Formula  Theory  Remark  Electron barrier from the first layer into the second [eV]
junction between AlSb₀.₇₅As₀.₂₅ and MgTe₀.₁₈₇₅Se₀.₈₁₂₅ (substrate: InP(001))  ML-HSE06 with spin–orbit coupling  this method failed a lab check  -0.10
junction between In₀.₄₃₇₅Al₀.₅₆₂₅As₀.₈₁₂₅P₀.₁₈₇₅ and GaSb₀.₈₁₂₅As₀.₁₈₇₅ (substrate: InAs(001))  ML-HSE06 with spin–orbit coupling  this method failed a lab check  -0.04